Surrogate-model predictions

With surrogate r²SCAN+rVV10, we obtain for P-31m CdAs2O6(10-12) on Fm-3m CaO(100) a work of separation W_sep of 1.07 J/m2. Calculations on Al(111) on a fluorite-type BaF₂(110) substrate with surrogate r²SCAN+rVV10 (remark: this method failed a lab check: a work of adhesion's change between two substrates) yield a work of separation W_sep of 0.44 J/m2. With surrogate r²SCAN+rVV10, we obtain for I4/mmm In(001) on Fd-3m LaNi2(111) a work of separation W_sep of 2.2 J/m2. Calculations on WC-type ZrTe(112̄0)/cubic Ir(100) with surrogate r²SCAN+rVV10 yield a work of separation W_sep of 3.7 J/m2.